Within ML-r2SCAN, C2H4O2N2 in P2_1/c is found to have an average lattice thermal conductivity κL at 300 K without isotope scattering (Boltzmann transport equation, r2SCAN) of 3.4 W/m·K. Within ML-r²SCAN+rVV10, zinc dibromide (ZnBr2) in P3m1 (at 300 K) is found to have a monoisotopic lattice thermal conductivity of 1.71 W/m·K. BiYS3 in R3m was studied in ML-r²SCAN+rVV10, where its average lattice thermal conductivity κL at 300 K without isotope scattering (Boltzmann transport equation, r2SCAN) equals 3.9 W/m·K. URa2O5 in C2/m (at 300 K) was studied in ML-r2SCAN, where its monoisotopic lattice thermal conductivity equals 1.80 W/m·K. Within ML-r2SCAN, Be4Zn3O7 in P6_3 (temperature: 300) is found to have an average lattice thermal conductivity κL at 300 K without isotope scattering (Boltzmann transport equation, r2SCAN) of 22.6 W/m·K. YAgF4 in I4_1/a was studied in ML-r2SCAN, where its average lattice thermal conductivity κL at 300 K without isotope scattering (Boltzmann transport equation, r2SCAN) equals 1.60 W/m·K. GaSr2SbS5 in Cmc2_1 was studied in ML-r²SCAN+rVV10, where its average lattice thermal conductivity κL at 300 K without isotope scattering (Boltzmann transport equation, r2SCAN) equals 1.47 W/m·K. Within ML-r²SCAN+rVV10, CGeS2 in P2_1/c (temperature: 300) is found to have an average lattice thermal conductivity κL at 300 K without isotope scattering (Boltzmann transport equation, r2SCAN) of 2.06 W/m·K. Within ML-r2SCAN, indium antimonate (InSbO4) in I4_1md (temperature: 300) is found to have an average lattice thermal conductivity κL at 300 K without isotope scattering (Boltzmann transport equation, r2SCAN) of 19.0 W/m·K. Within ML-r2SCAN, Tl16Hg7TcTe16 in P1 is found to have an average lattice thermal conductivity κL at 300 K without isotope scattering (Boltzmann transport equation, r2SCAN) of 0.240 W/m·K. SnBaN2 in I-42d (temperature: 300) was studied in ML-r²SCAN+rVV10, where its average lattice thermal conductivity κL at 300 K without isotope scattering (Boltzmann transport equation, r2SCAN) equals 3.00 W/m·K. ZnNiMoO9P2 in Pnma (at 300 K) was studied in ML-r²SCAN+U, where its monoisotopic lattice thermal conductivity equals 2.10 W/m·K. Sc2CdS4 in Fd-3m was studied in ML-r2SCAN, where its average lattice thermal conductivity κL at 300 K without isotope scattering (Boltzmann transport equation, r2SCAN) equals 6.9 W/m·K. Within ML-r2SCAN, Mg4P6N12Te in Cmcm (temperature: 300) is found to have an average lattice thermal conductivity κL at 300 K without isotope scattering (Boltzmann transport equation, r2SCAN) of 19.3 W/m·K. Nb2ThSrO8 in I-4 (temperature: 300) was studied in ML-r2SCAN, where its average lattice thermal conductivity κL at 300 K without isotope scattering (Boltzmann transport equation, r2SCAN) equals 2.91 W/m·K. Sc3HfSi4O13N in P4bm (at 300 K) was studied in ML-r2SCAN, where its monoisotopic lattice thermal conductivity equals 4.7 W/m·K. La2P4O13 in C2221 (at 300 K) was studied in ML-r2SCAN, where its monoisotopic lattice thermal conductivity equals 1.30 W/m·K. sodium tetrahydroborate (NaBH4) in P3m1 (temperature: 300) was studied in ML-r²SCAN+rVV10, where its average lattice thermal conductivity κL at 300 K without isotope scattering (Boltzmann transport equation, r2SCAN) equals 2.75 W/m·K. Within ML-r²SCAN+U, Mo31SbO48 in R3 (at 300 K) is found to have a monoisotopic lattice thermal conductivity of 13.0 W/m·K. Within ML-r2SCAN, Bi2P4O13 in Pnna (at 300 K) is found to have a monoisotopic lattice thermal conductivity of 1.45 W/m·K. Within ML-r2SCAN, La2As3O3F9 in Pc (at 300 K) is found to have a monoisotopic lattice thermal conductivity of 0.79 W/m·K. Zn3V2O8 in P2_1/c (temperature: 300) was studied in ML-r2SCAN, where its average lattice thermal conductivity κL at 300 K without isotope scattering (Boltzmann transport equation, r2SCAN) equals 1.75 W/m·K. Within ML-r²SCAN+rVV10, Mg2SrTe3 in P2_1/c (at 300 K) is found to have a monoisotopic lattice thermal conductivity of 0.84 W/m·K. BeNiSe2 in P42/mmc (temperature: 300) was studied in ML-r2SCAN, where its average lattice thermal conductivity κL at 300 K without isotope scattering (Boltzmann transport equation, r2SCAN) equals 41 W/m·K.